| formula | space group | method | cohesive energy with SOC [eV atom⁻¹] |
|---|---|---|---|
| As₇GaIr₇Pd | P4₂/mmc, No. 131 | ML-DFT (r2SCAN) | 4.71 |